According to ML-r2SCAN, NiTiSb(PO4)3 in R3c, #161 has a formation enthalpy of -2.28 eV atom⁻¹.
At the ML-HSE06 level, Ge–Sb–S glass (27 at.% Ge, 18 at.% Sb and 55 at.% S) (remark: a learned potential made the glass) shows a predicted band gap excluding tail states of 2.22 eV.
At the ML-r2SCAN+rVV10 with HSE06 band edges level, the delafossite PtCoO2(0001)/palmierite-type Sr3V2O8(0001) interface (remark: this method failed a lab check) shows an electron injection barrier of 0.63 eV.
According to ML-r2SCAN, a SiS2(111) slab in Fd-3m, #227 has an ionization energy of 6.17 eV.
At the ML-r2SCAN with HSE06 band edges level, S_{In} in Bi3In5S12 in C2/m, #12 (remark: further charges may be stable) shows a (+1/0) defect level above the top of the valence band of 0.89 eV.
According to ML-r2SCAN+D3, Ge–Si–Se glass (4 at.% Ge, 22 at.% Si and 74 at.% Se) (remark: a learned potential made the glass) has a predicted band gap excluding tail states of 2.04 eV.
According to ML-r2SCAN+rVV10, BaCaRh2Si2 in P4mm has a bulk modulus of 40.0 GPa.
According to ML-r2SCAN+rVV10 with HSE06 band edges, R-3m BaGeF6(01-12) on C2/m Sb2AsS2(20-1) has a valence band discontinuity ΔEv (positive if higher in BaGeF6) of -6.07 eV.